Estimates, from a fitted model

# ML-estimated characteristic Debye temperature [K]; ML-estimated highest optical phonon frequency [wavenumbers]
Cr0.37Ru0.63, 430 280
ZrCo2SnSb2 (F-43m, #216), 350 270
La2.94Ge0.06Ni2B2N2.9, 330 920
K6InAs3, 190 230
HoAlAg2, 210 210
HfNiGe3, 330 270
ErBe13, 890 870
Sr2Ti2Au2TeBr2, 180 240
Ce2Ge5Os3, 270 280
Cr3Bi, 270 250
WTaTiBYb, 260 520
K0.95Ni1.8228Pt0.0372Se2, 200 260
Pb3Ge, 120 150
SbMoP, 430 430
NdFe2Si2, 420 400
Sr2ZnSbN (P21/m, #11), 260 570
Ce2Sn6Pt, 210 190
Si6Mo9Ir2, 400 460
BaGe2Rh2 (I4/mmm), 260 270
BaCr2P2, 350 360
La5Ga3Cu (P63/mcm, #193), 190 180
Cd2SnS2Se2, 190 330
Pt4.5Pd1.5H6, 260 840
Sc6CdTe2, 300 260